Source of all values: a machine-learned model estimating the named method's output, not calculations or measurements. Some random noise has been added.

Surrogate r2SCAN separation energy per unit area (after relaxation, impurity kept on the side that minimizes the energy) for NiAl(110)/Hf-ended SrHfO3(101) (orthorhombic perovskite structure) with C at a coverage of 0.75 ML between film and substrate (remark: not checked against measurements): about 0.05 J/m².
For reference, the surrogate r2SCAN relaxed separation energy per unit area for the Y(0001)/polar orthorhombic hafnia-type HfO2(210) interface with Cr at a coverage of 0.80 ML (remark: not checked against measurements) is 2.11 J/m2.
The pairwise binding energy obtained with surrogate HSE06 for a complex of interstitial C and a single As atom replacing O at nearest-neighbour separation in GeO2 (P3121) (remark: all defects neutral) is 0.79 eV.
Surrogate r2SCAN | As substituting for Si in the interfacial region of WC (WC type)/Si(001) (remark: an idealized interface) | bulk-to-interface segregation energy | -0.4 eV
Result for the nearest-neighbour configuration of an extra O atom between lattice sites and one Na atom in place of a host Ge atom in germanium, surrogate HSE06 level, defect binding energy (pair and separate parts all uncharged, positive means bound): about 1.4 eV.
In this work, the relaxed interfacial work of separation for the Mg(0001)/V-ended A15-type V3Si(001) interface after the addition of 6.4e14 atoms/cm² of Si (remark: this method has passed no lab check, and failed one on pairs that react) at the surrogate r2SCAN+rVV10 level is 1.76 J/m2.
Next is substitutional H on the O site with an empty Sn lattice site as its nearest neighbour in litharge-type SnO, where surrogate HSE06 puts the pair binding strength (energy by which the neutral pair lies below its separate neutral constituents) at about 0.5 eV.
For substitutional C on the N site and F occupying one N site in adjacent positions in the cubic BN lattice, the surrogate HSE06 pair stabilization energy (energy saved by combining two neutral defects into a neutral complex) is 4.6 eV.
Question: For the TiN(001)/fluorite-type CaF2(110) interface with Cl at a coverage of 0.39 ML (remark: this method failed a lab check: a work of adhesion's change between two substrates), what is the relaxed work of separation in surrogate r2SCAN+rVV10? Answer: 0.62 J/m2.
Estimated binding energy (drop in energy from two distant neutral defects to one neutral pair) for the nearest-neighbour configuration of vanadium on the Mo sublattice and an empty Mo lattice site in monolayer MoSe2 (surrogate HSE06): about 0.9 eV.
